| Crystal | Symmetry | Theory | Im(ε) at 633 nm |
|---|---|---|---|
| Ba3Sn8Bi | P3m1 | ML-DFT (r2SCAN) | 23.7 |